ML-r2SCAN+rVV10 predicts that the (211) surface of TlAlSe2 [I4/mcm] has an ionization energy of 5.44 eV.

ML-r²SCAN predicts that the (011) surface plane of orthorhombic protactinium tantalum oxide PaTaO₅ [Cmce] has an ionization energy of 7.22 eV.

ML-r²SCAN predicts that the (120) surface plane of orthorhombic ordered In₀.₅Ga₀.₅Sb [Pna2₁] has an ionization energy of 4.69 eV.

ML-r²SCAN gives the (100) surface plane of monoclinic Sr₃CdSi₂O₈ [P2₁/c] an ionization energy of 6.06 eV.